{"compound": "Al₅Si₅Au₄₈", "space_group": "P1", "method": "ML-r²SCAN", "formation energy [eV per atom]": -0.07}
{"compound": "Ba₃Au₂Ge₄", "space_group": "C2/m", "method": "ML-r²SCAN", "formation energy [eV per atom]": -0.73}